PdSc4Ge3O14 (R-3m) by ML-r2SCAN meta-GGA => static ε_r 21.0
Nd2BeO4 (Cmce) by ML-r2SCAN and HSE06 => static ε_r 29.1
Zn2V2O7 (Fdd2) by ML-PBEsol+U => static ε_r 10.0
KNaCaLa3TaAs6 (Cc) by ML-r2SCAN and r2SCAN+rVV10 => static ε_r 19.9
Hf2Zr2SiS16 (Imm2) by ML-r2SCAN meta-GGA => static ε_r 8.6
BONH2 (P212121) by ML-r2SCAN meta-GGA => static ε_r 5.67
AlSF (Cm) by ML-r2SCAN and r2SCAN+rVV10 => static ε_r 6.6
Ra4LaYMo2O12 (C2/m) by ML-r2SCAN+U and HSE06 => static ε_r 40.6
Hf3Tl12Se8S16 (Fdd2) by ML-HSEsol => static ε_r 22.3
LuCrTeO6 (P-31c) by ML-r2SCAN+U and HSE06 => static ε_r 11.9
Ba3Sr11Sb8Au4 (P63) by ML-r2SCAN and r2SCAN+rVV10 => static ε_r 17.1
Ca4Ta7NbO24 (P-1) by ML-r2SCANh => static ε_r 35.0
GaVO4 (Pnc2) by ML-r2SCAN meta-GGA => static ε_r 25.3
Sr3Fe3N5 (P-1) by ML-r2SCAN meta-GGA => static ε_r 19.3
LiBaZr2F11 (R3c) by ML-r2SCAN meta-GGA => static ε_r 10.3
CaTi2Hg3P14 (P-1) by ML-r2SCAN meta-GGA => static ε_r 21.7